Rough figures, taken from calculations and perturbed at random

[approximate HSE06] bulk 2H-WSe2, empty W lattice site directly beside the W monovacancy (remark: v_W–v_W(-3) may not be converged): charge transition level (-2/-3) below the conduction band minimum = 0.07 eV
[approximate HSE06] corundum (Al2O3), C on Al's site next to La on Al's site (remark: C_Al–La_Al(-3) has rearranged away from the named sites; C_Al–La_Al(-4) has rearranged away from the named sites; the host may rearrange around C_Al–La_Al(-4); C_Al–La_Al(-4) may not be converged): distance of the -3/-4 level below the conduction band = 1.78 eV
[approximate HSE06] β-Si3N4, C on Si's site next to a vacancy of Si (remark: the host may rearrange around C_Si–v_Si(-1); the host may rearrange around C_Si–v_Si(-2); C_Si–v_Si can rearrange into a lower defect): -1/-2 thermodynamic level below the CBM = 3.76 eV
[approximate HSE06] ZB InP, P atom occupying an In site: +2/+1 thermodynamic level below the CBM = 0.56 eV
[approximate HSE06] β-Ga2O3, 1NN complex of a single O vacancy with the V_O defect (remark: v_O–v_O(+4) has rearranged away from the named sites): ε(+4/+2) measured down from the conduction band edge = 1.78 eV